Surrogate-model predictions

| Crystal | Theory | Work of separation W_sep [J m⁻²] |
|---|---|---|
| TiSi2(021) [Cmcm] on cubic Laves phase LuIr2(110) | ML-estimated r2SCAN+rVV10 | 4.55 |
| Pnma SnSe(100) on C2/c ZnSiO3(100) | ML-estimated r2SCAN+rVV10 | 0.82 |